cubic TiN(100) on 4H-CdBr2(0001) [4H polytype] | ML-r²SCAN+rVV10 with HSE06 band edges (remark: this method failed a lab check) | electron barrier: -0.16 eV
AlZn metallic glass (atomic ratio Al:Zn = 56:44) | ML-r2SCAN meta-GGA (remark: a learned potential made the glass) | formation energy: -0.01 eV/atom